Properties predicted by machine learning for possibly hypothetical materials (not calculations).

When a-Ga18As42Te35S5 is calculated with ML-HSE (remark: a learned potential made the glass), the predicted gap without tail states is 1.54 eV.